Estimates from a network trained on simulations for materials that may not exist

Cu2BaC3 in I4/mmm by ML-DFT-r2SCAN -> predicted band gap 0.00 eV
tetragonal CaTiIr₂Ga in I-4m2, #119 by ML-DFT-r2SCAN -> predicted band gap 0.00 eV
Y6Ge2Te3Se in C2/m by ML-r2SCAN+rVV10 -> predicted band gap 0.00 eV
monoclinic KAsS₂ in P2₁/c, #14 by ML-r2SCANh -> predicted band gap 2.62 eV
Sr2HgAsP in Cmc21 by ML-r2SCAN+rVV10 -> predicted band gap 0.47 eV
tetragonal LuCoGa₅ in P4/mmm, #123 by ML-DFT-r2SCAN -> predicted band gap 0.00 eV
tetragonal Sc₂VAl₉ in P4/mmm, #123 by ML-DFT-r2SCAN -> predicted band gap 0.00 eV
tetragonal MnSb₁₀Pd₁₅Rh₃ in I4, #79 by ML-r2SCAN+rVV10 -> predicted band gap 0.00 eV
orthorhombic CsTmHgS₃ in Cmcm, #63 by ML-r2SCAN+rVV10 (remark: 4f levels left out) -> predicted band gap 2.37 eV
cubic Bi₄Ru₃O₁₂ in I-43d, #220 by ML-DFT-r2SCAN -> predicted band gap 0.50 eV
cubic ErCuAgGa in F-43m, #216 by ML-DFT-r2SCAN (remark: 4f levels left out) -> predicted band gap 0.00 eV
tetragonal Pd₄In in I4/mmm, #139 by ML-DFT-r2SCAN -> predicted band gap 0.00 eV
tetragonal Cs₂CaP₄O₁₂ in I-4, #82 by ML-DFT-r2SCAN -> predicted band gap 6.37 eV
MgMnGe2O6 in C2/c by ML-r2SCAN+U -> predicted band gap 1.82 eV
tetragonal BaNbP in P4/nmm, #129 by ML-r2SCAN+rVV10 -> predicted band gap 0.00 eV
rhombohedral YMo₆Te₈ in R-3, #148 by ML-DFT-r2SCAN -> predicted band gap 0.00 eV